At the ML-r2SCAN+U shifted to the HSE06 gap level, Mg2Mn3O8 [P6_3mc, No. 186] shows a predicted optical absorption onset relative to Eg of 0.196 eV.
At the ML-r2SCAN with HSE06 band edges level, the point defect Va_Mg in MgCdSeS [P3m1, No. 156] (defect formation energy minimized over growth conditions) (remark: further charges may be stable) shows a defect formation energy at the valence band maximum (q = -1) of 3.16 eV.